Compound  Space group  Case  Functional  Remark  Result
Fe3AlN4  Cm, no. 8  nitrogen vacancy (VN)  ML-r²SCAN with HSE06 band edges  further charges may be stable  charge-state transition level (+/0) referenced to the VBM 1.8 eV
La2YSc3N6  P-3  (0001) surface  ML-RPBE  -  adsorption energy of atomic nitrogen at the GGA-RPBE level 0.5 eV